Properties predicted by machine learning for materials that may not exist (not first-principles results).

ML-r²SCAN with HSE06 band edges gives As on Si's site in Ga2Si2O7 in P21/c (in the growth that favours it most) (remark: further charges may be stable) a formation energy with the Fermi level at midgap of 0.77 eV.
ML-DFT-HSE06 gives In_Cd in ordered CdTe0.25Se0.75 in No. 25 (remark: further charges may be stable) an E(+/0) - E_VBM of 1.29 eV.
ML-DFT-r2SCAN gives a dilute Hf dopant in bcc Cr an E_sol relative to the pure solute element of 1.44 eV.
ML-r²SCAN+rVV10 gives Hg3ZnSe4 in P-43m a direction-averaged coefficient of linear thermal expansion (CLTE) at 300 K of 5.0 ppm/K.
ML-r²SCAN+rVV10 predicts that the (001) face of CsSH in No. 11 has an ionisation energy of 4.51 eV.
ML-r²SCAN+rVV10 with HSE06 band edges gives tetragonal MnAl(201)/rhombohedral Ga2O3(01-12) (remark: this method failed a lab check) an n-type Schottky barrier of 0.71 eV.
ML-DFT-HSE06 gives Al2Si2O7 in No. 12 a high-frequency dielectric constant of 2.80.
ML-r²SCAN+U and HSE06 predicts that CaHf3Mg3WO10 in P213 has a total (electronic + ionic) dielectric constant of 14.3.